Learned estimates of DFT results for materials that may not exist (not calculations).

2L-InS2; ML-r2SCAN+rVV10 (remark: this method failed a lab check); work of separation 0.288 J/m^2
2L-CaHBr; ML-r2SCAN+rVV10 (remark: this method failed a lab check); work of separation 0.278 J/m^2
BL LuBr(OAs)2 (SG #62); ML-r2SCAN+rVV10 (remark: this method failed a lab check); work of separation 0.320 J/m^2
2L-Li2Sn(OH)6; ML-r2SCAN+rVV10 (remark: this method failed a lab check); work of separation 0.463 J/m^2
bilayer TaSe2Br2 (group 12); ML-r2SCAN+rVV10 (remark: this method failed a lab check); work of separation 0.231 J/m^2
2L-Na2Sn(OH)6; ML-r2SCAN+rVV10 (remark: this method failed a lab check); work of separation 0.434 J/m^2
2L-RhS2; ML-r2SCAN+rVV10 (remark: this method failed a lab check); work of separation 0.611 J/m^2
2L-TaTe2; ML-r2SCAN+rVV10 (remark: this method failed a lab check); work of separation 0.413 J/m^2
2L-GeTe; ML-r2SCAN+rVV10 (remark: this method failed a lab check); work of separation 0.343 J/m^2
2L-CsHg5Cl11; ML-r2SCAN+rVV10 (remark: this method failed a lab check); work of separation 0.375 J/m^2
2L-HfSiTe; ML-r2SCAN+rVV10 (remark: this method failed a lab check); work of separation 0.442 J/m^2
2L-CuI(OH); ML-r2SCAN+rVV10 (remark: this method failed a lab check); work of separation 0.347 J/m^2
2L-TaNi2As3; ML-r2SCAN+rVV10 (remark: this method failed a lab check); work of separation 0.437 J/m^2
2L-BaPSe3; ML-r2SCAN+rVV10 (remark: this method failed a lab check); work of separation 0.252 J/m^2
bilayer MnAsS4; ML-r2SCAN+rVV10 (remark: this method failed a lab check); work of separation 0.296 J/m^2
2L-HfO2; ML-r2SCAN+rVV10 (remark: this method failed a lab check); work of separation 0.425 J/m^2
2L-AgTe; ML-r2SCAN+rVV10 (remark: this method failed a lab check); work of separation 0.366 J/m^2
bilayer Am2SiI2; ML-r2SCAN+rVV10 (remark: this method failed a lab check); work of separation 0.246 J/m^2
2L-TiOCl; ML-r2SCAN+rVV10 (remark: this method failed a lab check); work of separation 0.223 J/m^2
2L-Pd2TlSe3; ML-r2SCAN+rVV10 (remark: this method failed a lab check); work of separation 0.526 J/m^2
2L-Ge2TlSe3; ML-r2SCAN+rVV10 (remark: this method failed a lab check); work of separation 0.362 J/m^2
2L-TiCl2; ML-r2SCAN+rVV10 (remark: this method failed a lab check); work of separation 0.198 J/m^2
2L-MnAs2O4; ML-r2SCAN+rVV10 (remark: this method failed a lab check); work of separation 0.340 J/m^2
2L-V2NiSe4; ML-r2SCAN+rVV10 (remark: this method failed a lab check); work of separation 0.375 J/m^2